Surrogate-model predictions for materials that may not exist (not calculations).

## a-SiO2/a-HfO2 (oxide layer: 75% Sr + 25% Sc)
ML-r2SCAN results
remark: a learned potential made the glass; this method failed a lab check; the HfO2 is largely crystalline
threshold voltage shift ΔVth: -0.958 V

## tetragonal Ta2Nb3VOs24 (P4/m)
ML-r2SCAN results
predicted bandgap: 0.00 eV

## rhombohedral MgSbTe3 (R3m), (31-42) surface plane
ML-RPBE results
DFT (RPBE) adsorption energy for N*: 1.55 eV

## triclinic RbPdHBr6 (P-1)
ML-r²SCAN+rVV10 results
hole effective mass mh*: 2.46 m_e

## bilayer VAgAs2Se6
ML-r²SCAN+rVV10 results
remark: this method failed a lab check
separation work: 0.306 J/m^2

## Tb3IBr2O3 (R3), at 300 K
ML-r2SCAN results
κ_lat without phonon-isotope scattering: 3.4 W/mK

## Cu2Si2SeS3 (R-3c)
ML-HSE06 results
predicted bandgap: 2.11 eV

## Ti3AlC2 contact on Cd2SeTe(110)
ML-r2SCAN results
interfacial energy: -0.95 J/m^2

## Hf3Sn–a-SiO2 interface
ML-r2SCAN results
remark: a learned potential made the glass
unrelaxed work of separation: 1.32 J/m^2

## RbPtAg (Pc), (011) surface
ML-r2SCAN results
vacuum work function: 2.33 eV

## tetragonal SrCu3Ga (I4mm), (1 1 0) surface plane
ML-r2SCAN results
vacuum work function: 3.29 eV

## Mo with Cl in solid solution (650 K)
ML-r2SCAN results
segregation free energy at grain boundaries (ΔF_seg): -2.24 eV

## Re2P contact on ZnO(10-10)
ML-r²SCAN with HSE06 band edges results
remark: this method failed a lab check
barrier height ΦBn: 0.05 eV

## orthorhombic Br3O7Cl (Pnma)
ML-HSE06 results
predicted bandgap: 4.01 eV

## rhombohedral AlSbTe3Se (R-3m)
ML-r²SCAN+rVV10 results
formation energy: -0.25 eV per atom

## cubic RbCaIrH6 (F-43m)
ML-r2SCAN results
static relative permittivity: 8.2

## orthorhombic AlGe2Sn2As (Imm2), (1 0 0) surface plane
ML-r2SCAN results
surface energy γ: 0.86 J/m^2

## rhombohedral RbYO2 (R-3m)
ML-r2SCAN results
isotope-pure κph at T = 300 K, averaged over directions (BTE, r2SCAN): 8.0 W/mK

## rhombohedral Na4La3BiS8 (R-3m)
ML-r²SCAN+rVV10 results
remark: without LO-TO splitting
highest-frequency Γ mode without LO–TO splitting: 268 cm⁻¹

## Y6Ge3AsS2 (C2/m), (112) surface
ML-r²SCAN+rVV10 results
vacuum work function: 3.89 eV

## orthorhombic TmScO3 (Pnma), neutral vacant O site, in the oxygen-rich limit
ML-r2SCAN results
ΔEf: 7.12 eV

## InAs/In0.875Al0.125Sb on GaSb(001)
ML-HSE06+SOC results
remark: this method failed a lab check
valence-band offset (InAs minus In0.875Al0.125Sb): -0.81 eV

## triclinic Si2As2O7 (P-1), (1 1 0) surface plane
ML-r2SCAN results
ionisation energy: 7.17 eV

## hexagonal Sc8ZnGa2CuRh2 (P63/mmc)
ML-LDA results
predicted bandgap: 0.00 eV